At the ML-HSE06 level, the (1 1 1) face of Ca2SnGeTe4 in P2/m (from the bulk band edges) shows an ionisation energy of 4.50 eV.
At the ML-r²SCAN level, the (110) surface of KSnO(AsO4) in Pna21 shows a surface formation energy of 0.88 J m-2.
At the ML-r²SCAN with HSE06 band edges level, Nb vacancy in MgNb2O6 in C2/m (in the growth that favours it most) (remark: further charges may be stable) shows a defect formation energy with EF halfway between the VBM and CBM of 5.47 eV.
At the ML-r²SCAN level, the (0 0 1) face of Ni2OSe in Pmmn shows an ionisation energy of 5.22 eV.
At the ML-r²SCAN level, Ba3CrNb32O56 in Pm shows a predicted bandgap of 0.12 eV.
According to ML-r²SCAN+rVV10, CsSc3Sb2Se2 in P-6m2 has a G-modulus of 28.9 GPa.
According to ML-r²SCAN, Ti4NiAl11 in P4mm has a free-carrier plasma frequency of 3.04 eV.
At the ML-r²SCAN level, the interface between Ni2In and indium phosphide (100) shows an areal energy density of the interface of 0.11 J m-2.
At the ML-r²SCAN level, the (100) surface of GaTiVO6 in P42nm shows an Ead of H using r²SCAN of -1.03 eV.
According to ML-r²SCAN+rVV10, a CuAu(101)/silicon nitride (10−10) (β-silicon nitride structure) stack (remark: this method failed a lab check) has an interfacial cleavage energy of 1.68 J m-2.
According to ML-r²SCAN, the interface between RhSn and AlGaN2(10-10) has an areal energy density of the interface of 2.03 J m-2.
At the ML-r²SCAN+rVV10 level, SrLi2SnSe4 in I222 (remark: without LO-TO splitting) shows a top zone-centre optical mode of 326 cm-1.